crystal & symmetry & functional & distance to the next conduction band [eV] \\
\hline
ordered CdTe$_{0.5}$Se$_{0.5}$ & R3m & ML-r2SCAN+rVV10 & 2.09 \\
Sr5Sb2OS & P4/mmm & ML-r2SCAN+rVV10 & 0.17 \\
Zr$_{4}$ZnCa$_{23}$O$_{32}$ & Amm2 & ML-r²SCAN & 0.23 \\
Ga$_{2}$S$_{3}$ (gallium(III) sulfide) & R$\bar{3}$ & ML-r²SCAN & 0.85 \\
Ba2Lu6MnCu4S15 & P-4m2 & ML-r²SCAN & 0.18 \\
Ra$_{2}$P$_{2}$S$_{6}$ & P2$_{1}$/c & ML-r2SCAN+rVV10 & 0.03 \\
Ba2Bi2O2Se3 & C2/m & ML-r2SCAN+rVV10 & 0.46 \\
C$_{4}$H$_{10}$Cl$_{2}$N$_{6}$O$_{4}$Zn & P2$_{1}$/c & ML-r2SCAN+rVV10 & 0.01 \\